Surrogate-model predictions

1. tetragonal ZrH2(112)/β-Mn-type Mo3Al2C(100) stack: ML-predicted r2SCAN+rVV10 ideal work of separation 3.18 J/m²
2. P63/mmc Nb2GaC(0001) on R-3m TlErS2(0001): ML-predicted r2SCAN+rVV10 (remark: this method failed a lab check: work of separation) ideal work of separation 1.27 J/m²
3. Pm-3m ZrRh3(100) on P63/mmc Co(10-10): ML-predicted r2SCAN+rVV10 ideal work of separation 4.32 J/m²
4. I4/mmm ZrAl3(001) on Fd-3m ZrMo2(100): ML-predicted r2SCAN+rVV10 ideal work of separation 3.71 J/m²